Estimates, from a fitted model

For each compound: ML-estimated work function [eV]; ML-estimated bulk modulus [gigapascals]; ML-estimated melting point [kelvin]; ML-estimated formation enthalpy [eV/atom]; ML-estimated Vickers hardness H_V [HV]
Nb2Si | 4.11 190 2700 -0.61 1404
Bi2Sb4Se9 | 5.13 35 910 -0.26 85
Sr3ScTi3BrO10 | 4.33 120 1800 -3.39 702
In1.96Sc0.04S3 | 4.95 60 1300 -0.76 251
BaGe0.9P0.1 [No. 63] | 2.25 35 1300 -0.72 257
Nd0.53Dy0.47B6 [Pm-3m] | 3.28 170 2900 -0.47 2459
KFe2Al2 | 2.45 47 1100 -0.04 403
Sb2Au2Se [No. 166] | 4.83 63 810 -0.12 173
arsenic monofluoride (AsF) | 5.20 14 430 -1.24 130
FeSbTeSe2 | 4.95 36 950 -0.28 139
NiSn4 | 4.36 73 730 -0.16 227
CsCd2As2 | 3.36 30 1100 -0.41 167
Rh15Se19 | 5.22 100 1300 -0.43 464
Pd0.1Cu0.9 | 4.60 150 1300 -0.06 361
TiAs2Se5 | 5.33 24 820 -0.54 117
Gd3Pb4 | 3.71 55 1400 -0.65 180
AgSb0.16P1.84 | 4.98 64 990 -0.07 337
La0.5Sr0.5B6 | 2.63 170 2700 -0.47 3067
LaYCd | 3.17 44 1200 -0.27 136
CeSn2 [Cmcm] | 3.85 60 1500 -0.68 208
Te2Sb2O | 4.84 37 810 -0.49 125
Sn0.85Ti0.15O2 | 5.90 210 1900 -2.15 1154